{"formula": "InGeAsO6", "sg": "P-31c, #163", "xc": "ML-r2SCAN", "hole mass [m_e]": 5.3}